These calculated values have been blurred a little, so none is exact

Task: estimate the approximate HSE06 result for the nearest-neighbour configuration of the Be_Ga substitutional defect and Mg at a site normally held by Ga in wurtzite GaN.
Answer: association energy for Be_Ga(0) + Mg_Ga(-1) → Be_Ga–Mg_Ga(-1) -0.13 eV

Task: estimate the approximate HSE06 result for the nearest-neighbour configuration of one Zr atom in place of a host Hf atom and the Mg-on-Hf substitution in polar orthorhombic HfO2 (Pca21) (remark: the host may rearrange around Mg_Hf(0)).
Answer: binding energy in the neutral charge state 0.25 eV